Values estimated by a neural network (not simulated directly):

With ML-r2SCAN and r2SCAN+rVV10, we obtain for MgZnBr4 (I41cd) an optical permittivity ε$_{opt}$ of 3.00.

With ML-r2SCAN+U and HSE06, we obtain for Ba3CoP2O9 (P-3m1) an optical permittivity ε$_{opt}$ of 3.59.

Calculations on Hf$_{3}$GeO$_{8}$ (P2, No. 3) with ML-r²SCAN yield an optical permittivity ε$_{opt}$ of 4.44.

Calculations on Ta$_{8}$ScMgO$_{18}$ (Pbcn, No. 60) with ML-HSE06, on the structure from r2SCAN+U yield an optical permittivity ε$_{opt}$ of 6.26.

With ML-r²SCAN, we obtain for W$_{3}$SO$_{8}$ (Amm2, No. 38) an optical permittivity ε$_{opt}$ of 6.28.

With ML-r²SCAN, we obtain for FeBiO3 (P4/nmm) an ion-clamped dielectric constant (r²SCAN) of 6.83.

With ML-r²SCAN, we obtain for Ga$_{2}$InAlLiAs$_{3}$Se$_{2}$ (I$\bar{4}$m2, No. 119) an ion-clamped dielectric constant (r²SCAN) of 8.2.

Calculations on ThFe$_{2}$La$_{4}$Te$_{8}$ (R3m, No. 160) with ML-r²SCAN yield an ion-clamped dielectric constant (r²SCAN) of 12.7.

With ML-r2SCANh, we obtain for RuMn$_{2}$Ba$_{3}$O$_{9}$ (P6$_{3}$22, No. 182) an optical permittivity ε$_{opt}$ of 5.40.

Calculations on W$_{2}$Be$_{3}$Ca$_{3}$N$_{8}$ (P$\bar{3}$1m, No. 162) with ML-r²SCAN yield an optical permittivity ε$_{opt}$ of 5.52.

With ML-r2SCAN and r2SCAN+rVV10, we obtain for AuCrS4 (P2/m) an optical permittivity ε$_{opt}$ of 12.2.

Calculations on Mn$_{2}$Li$_{3}$F$_{7}$ (C2, No. 5) with ML-HSE yield an optical permittivity ε$_{opt}$ of 2.09.